Surrogate-model predictions

Within ML-predicted r²SCAN+rVV10, F-43m ZnSe(110) on F-43m DyNiSb(110) is found to have a work of separation of 1.03 J/m².
Within ML-predicted r²SCAN+rVV10, Al(111)/Pd2Si(0001) (remark: this method has passed no lab check, and failed one on pairs that react) is found to have a work of separation of 2.84 J/m².
Within ML-predicted r²SCAN+rVV10, Pm-3m ThTe(110) on Pmc21 AlGaN2(100) [wurtzite (11-20)] (remark: this method failed a lab check: work of separation) is found to have a work of separation of 1.8 J/m².
Within ML-predicted r²SCAN+rVV10, P-6m2 WN(10-12) on Pnma Sb2S3(100) (remark: this method failed a lab check: work of separation) is found to have a work of separation of 2.4 J/m².
P4/nmm HfSiS(001) on Fm-3m Ni(110) was studied in ML-predicted r²SCAN+rVV10, where its work of separation equals 2.15 J/m².
P-43n Ag3PO4(110) on F-43m ZnTe(110) was studied in ML-predicted r²SCAN+rVV10, where its work of separation equals 0.78 J/m².
Pm-3m TlCl(100) on Pcca BiGaO3(001) was studied in ML-predicted r²SCAN+rVV10, where its work of separation equals 0.34 J/m².
In(101)/Sc-ended ScB2(11−21) was studied in ML-predicted r²SCAN+rVV10 (remark: this method has passed no lab check, and failed one on pairs that react), where its work of separation equals 1.8 J/m².
Within ML-predicted r²SCAN+rVV10, P4/nmm TaMoN(001) on P6422 TaSi2(10-11) is found to have a work of separation of 1.83 J/m².
Fd-3m LiGa(100) on Pnma Nb2C(100) was studied in ML-predicted r²SCAN+rVV10, where its work of separation equals 2.92 J/m².
Within ML-predicted r²SCAN+rVV10, P63/mmc La(0001) on P42/nmc ZrO2(101) (remark: this method failed a lab check: work of separation) is found to have a work of separation of 1.75 J/m².
P-4m2 InGaSb2(001) [zincblende (100)] on I4/mmm SnF4(001) was studied in ML-predicted r²SCAN+rVV10, where its work of separation equals 0.36 J/m².
Within ML-predicted r²SCAN+rVV10, Pm-3m ZrIr3(100) on Fm-3m CsH(100) (remark: this method failed a lab check: work of separation) is found to have a work of separation of 1.81 J/m².
Within ML-predicted r²SCAN+rVV10, Im-3m W(100) on P21/m Zn3Mo2O9(101) (remark: this method failed a lab check: work of separation) is found to have a work of separation of 2.53 J/m².
Fm-3m Co2FeAl(110) on Pnma LaGaO3(001) was studied in ML-predicted r²SCAN+rVV10 (remark: this method failed a lab check: work of separation), where its work of separation equals 1.49 J/m².
Pm-3m ScRh3(110) on P63/mmc Mg(0001) was studied in ML-predicted r²SCAN+rVV10, where its work of separation equals 3.28 J/m².
Within ML-predicted r²SCAN+rVV10, Al(111)/HfGeO4(112) (remark: this method failed a lab check: a work of adhesion's change between two substrates) is found to have a work of separation of 2.03 J/m².
Within ML-predicted r²SCAN+rVV10, Pm-3m YbHg(110) on P63/mmc SrIn2P2(0001) (remark: this method failed a lab check: work of separation) is found to have a work of separation of 2 J/m².
Within ML-predicted r²SCAN+rVV10, Fm-3m Ni(111) on Fm-3m BaF2(111) (remark: this method failed a lab check: work of separation) is found to have a work of separation of 0.63 J/m².
R-3m B13C2(01-12) on Pnma SrRuO3(100) was studied in ML-predicted r²SCAN+rVV10, where its work of separation equals 2.96 J/m².
Pm-3m TaIr3(110) on Im-3m Nb(110) was studied in ML-predicted r²SCAN+rVV10, where its work of separation equals 5.68 J/m².
Within ML-predicted r²SCAN+rVV10, P43212 Y2Ge2O7(001) on Fm-3m RbBr(100) is found to have a work of separation of 0.56 J/m².
Fm-3m NiSi2(111) on Pm-3m YAg(111) was studied in ML-predicted r²SCAN+rVV10, where its work of separation equals 2.52 J/m².
Within ML-predicted r²SCAN+rVV10, P6/mmm NbB2(10-11) on Cmcm CaAg(010) is found to have a work of separation of 1.85 J/m².